# Learned estimates of DFT results for materials that may not exist

When amorphous Te55Ge38As7 is calculated with ML-r²SCAN+rVV10 (remark: a learned potential made the glass), the formation energy is 0.07 eV/atom.
When monoclinic Ba3IrIn(001) in P21/c is calculated with ML-DFT (r2SCAN), the work function is 2.25 eV.
We ran ML-DFT (r2SCAN) on a single Co ↔ Cu site swap in monoclinic CoCu3Ge4 in P21/m (charge: 0) and found that its energy to exchange two nearby atoms is 0.18 eV.
We ran ML-r²SCAN with hybrid band edges on amorphous Si0.6Ba0.4O1.6 on Si3Ge (remark: a learned potential made the glass; this method failed a lab check) and found that its electron barrier is 2.38 eV.
We ran ML-hybrid DFT (HSE06) on rhombohedral KDyS2 in R-3m and found that its electronic permittivity is 4.39.
We ran ML-DFT (r2SCAN) on monoclinic CsCuO(O2) in P21/c and found that its mean linear thermal expansion at 300 K is 24.5 ppm/K.
When largely disordered BeHf deposited on ZrO2 is calculated with ML-DFT (r2SCAN) (remark: a learned potential made the glass; this method failed a lab check), the effective work function is 3.61 eV.
We ran ML-r²SCAN+rVV10 on Ca3SiO (110) (Pnma) grown on Ru (0001) (P63/mmc) (remark: this method failed a lab check) and found that its work of separation is 2.36 J/m².
We ran ML-DFT (r2SCAN) on monoclinic FrKOs2Se6 in P21 and found that its mean electron mass is 2.00 electron masses.
We ran ML-r²SCAN+rVV10, quasi-harmonic to first order on tetragonal Pd5SnGe in P4/mmm and found that its mean linear thermal expansion at 300 K by r2SCAN is 11.9 10⁻⁶/K.
When YF3 (010) (Pnma) on Cu3NbS4 (110) (P-43m) is calculated with ML-r²SCAN+rVV10 with HSE06 band edges, the valence offset (film less substrate) is -5.34 eV.
When amorphous Se70Si17Sb13 is calculated with ML-DFT (r2SCAN) (remark: a learned potential made the glass), the static dielectric constant is 10.4.